- Y4RhAl (F-43m): ML-r2SCAN meta-GGA plasma frequency 1.23 eV
- KOH (potassium hydroxide) (Pnma), H self-interstitial (H_{i}), in the growth that favours it most: ML-r2SCAN with HSE06 band edges (remark: further charges may be stable) formation energy with the Fermi level at midgap 0.83 eV